Surrogate-model predictions

compound & symmetry & system & functional & result \\
\hline
hexagonal boron nitride & - & Lu–vacancy complex (Lu$_\text{B}$–V$_\text{N}$) & ML-predicted HSE06 & pairing energy (Lu$_\text{B}^{0}$ + V$_\text{N}^{0}$ -> (Lu$_\text{B}$–V$_\text{N}$)$^{0}$, positive means attraction) 3.91 eV \\
indium phosphide (InP) & - & As–Ca complex (As$_\text{P}$–Ca$_\text{In}$) & ML-estimated HSE06 & pairing energy (As$_\text{P}^{0}$ + Ca$_\text{In}^{-1}$ + h⁺ -> (As$_\text{P}$–Ca$_\text{In}$)$^{0}$, positive means attraction) 0.18 eV \\
ordered Hf$_{0.5}$Zr$_{0.5}$O$_{2}$ & Pc & Mg–O complex (Mg$_\text{Zr}$–O$_\text{i}$), ordered alloy structure & surrogate HSE06 & pairing energy (Mg$_\text{Zr}^{0}$ + O$_\text{i}^{0}$ -> (Mg$_\text{Zr}$–O$_\text{i}$)$^{0}$, positive means attraction) 1.61 eV \\
monoclinic HfO2 & P21/c & B on Hf's site next to Br on O's site & surrogate HSE06 & pairing energy (B$_\text{Hf}^{+1}$ + Br$_\text{O}^{+3}$ -> (B$_\text{Hf}$–Br$_\text{O}$)$^{+4}$, positive means attraction) 2.58 eV \\
germanium (Ge) & - & Ag–Te complex (Ag$_\text{Ge}$–Te$_\text{Ge}$) & estimated HSE06 & pairing energy (Ag$_\text{Ge}^{-2}$ + Te$_\text{Ge}^{+2}$ + e⁻ -> (Ag$_\text{Ge}$–Te$_\text{Ge}$)$^{-1}$, positive means attraction) 1.61 eV \\
β-silicon nitride & - & Ge–K complex (Ge$_\text{Si}$–K$_\text{Si}$) & ML-estimated HSE06 & pairing energy (neutral defects, positive means attraction) 0.31 eV \\
α-alumina & R$\bar{3}$c & Ge–Fe complex (Ge$_\text{Al}$–Fe$_\text{i}$) & ML-HSE06 & pairing energy (Ge$_\text{Al}^{0}$ + Fe$_\text{i}^{0}$ -> (Ge$_\text{Al}$–Fe$_\text{i}$)$^{0}$, positive means attraction) 1.17 eV \\
bixbyite indium oxide & - & Ge–Ta complex (Ge$_\text{In}$–Ta$_\text{In}$) & surrogate HSE06 & pairing energy (Ge$_\text{In}^{+1}$ + Ta$_\text{In}^{+2}$ -> (Ge$_\text{In}$–Ta$_\text{In}$)$^{+3}$, positive means attraction) -0.49 eV \\
zinc selenide (ZnSe) & - & In–O complex (In$_\text{Zn}$–O$_\text{i}$) & surrogate HSE06 & pairing energy (E$_{F}$ at the VBM, positive means attraction) 0 eV \\
MgO & Fm-3m & vacancy of Mg next to interstitial C & surrogate HSE06 & pairing energy (V$_\text{Mg}^{-2}$ + C$_\text{i}^{-1}$ -> (V$_\text{Mg}$–C$_\text{i}$)$^{-3}$, positive means attraction) 0 eV \\
4H-SiC & P63mc & Cl on Si's site next to interstitial N & ML-HSE06 & pairing energy (neutral defects, positive means attraction) 2.7 eV \\
gallium arsenide (GaAs) & - & Na–vacancy complex (Na$_\text{Ga}$–V$_\text{Ga}$) & surrogate HSE06 & pairing energy (Na$_\text{Ga}^{-2}$ + V$_\text{Ga}^{-2}$ -> (Na$_\text{Ga}$–V$_\text{Ga}$)$^{-4}$, positive means attraction) -0.55 eV \\
rhombohedral LaAlO3 & R-3c & interstitial Be next to interstitial H & ML-HSE06 & pairing energy (E$_{F}$ at the CBM, positive means attraction) 0.51 eV \\
zinc oxide (ZnO) & - & H–Mn complex (H$_\text{i}$–Mn$_\text{i}$) & estimated HSE06 & pairing energy (H$_\text{i}^{+1}$ + Mn$_\text{i}^{+1}$ -> (H$_\text{i}$–Mn$_\text{i}$)$^{+2}$, positive means attraction) -0.13 eV \\
silicon (Si) & - & substitutional Sb atom adjacent to a vanadium interstitial defect & surrogate HSE06 & pairing energy (Sb$_\text{Si}^{+1}$ + vanadium$_\text{i}^{+1}$ -> (Sb$_\text{Si}$–vanadium$_\text{i}$)$^{+2}$, positive means attraction) -0.2 eV \\
IGZO (InGaZnO$_{4}$) & P2/m & N–Nb complex (N$_\text{O}$–Nb$_\text{In}$), ordered alloy structure & ML-predicted HSE06 & pairing energy (N$_\text{O}^{0}$ + Nb$_\text{In}^{+2}$ -> (N$_\text{O}$–Nb$_\text{In}$)$^{+2}$, positive means attraction) -0.13 eV \\
monoclinic ZrO2 & P21/c & Na on Zr's site next to Y on Zr's site & ML-predicted HSE06 & pairing energy (Na$_\text{Zr}^{-1}$ + Y$_\text{Zr}^{-1}$ -> (Na$_\text{Zr}$–Y$_\text{Zr}$)$^{-2}$, positive means attraction) 0.18 eV \\
wurtzite GaN & P63mc & interstitial Be next to interstitial Cr & surrogate HSE06 & pairing energy (Be$_\text{i}^{+2}$ + Cr$_\text{i}^{+1}$ -> (Be$_\text{i}$–Cr$_\text{i}$)$^{+3}$, positive means attraction) -0.62 eV \\
2H-molybdenum disulfide & P6$_{3}$/mmc & B–Zr complex (B$_\text{Mo}$–Zr$_\text{Mo}$) & ML-predicted HSE06 & pairing energy (B$_\text{Mo}^{-1}$ + Zr$_\text{Mo}^{-2}$ -> (B$_\text{Mo}$–Zr$_\text{Mo}$)$^{-3}$, positive means attraction) -0.36 eV \\
α-quartz silica & - & N–O complex (N$_\text{O}$–O$_\text{Si}$) & ML-HSE06 & pairing energy (N$_\text{O}^{0}$ + O$_\text{Si}^{0}$ -> (N$_\text{O}$–O$_\text{Si}$)$^{0}$, positive means attraction) 2.98 eV \\
monoclinic gallium oxide & - & vacancy–Li complex (V$_\text{Ga}$–Li$_\text{i}$) & ML-predicted HSE06 & pairing energy (E$_{F}$ at the CBM, positive means attraction) 2.84 eV \\
C & Fd-3m & Be on C's site next to interstitial K & surrogate HSE06 & pairing energy (E$_{F}$ at the VBM, positive means attraction) 2.1 eV \\
tetragonal strontium titanate & - & Fe–Zn complex (Fe$_\text{Ti}$–Zn$_\text{Sr}$) & estimated HSE06 & pairing energy (Fe$_\text{Ti}^{+1}$ + Zn$_\text{Sr}^{+1}$ + h⁺ -> (Fe$_\text{Ti}$–Zn$_\text{Sr}$)$^{+3}$, positive means attraction) 0.28 eV \\
CuAu-I ordered In$_{0.5}$Ga$_{0.5}$As & P$\bar{4}$m2 & C–Hf complex (C$_\text{As}$–Hf$_\text{In}$), ordered alloy structure & estimated HSE06 & pairing energy (C$_\text{As}^{-1}$ + Hf$_\text{In}^{+1}$ -> (C$_\text{As}$–Hf$_\text{In}$)$^{0}$, positive means attraction) 0.37 eV \\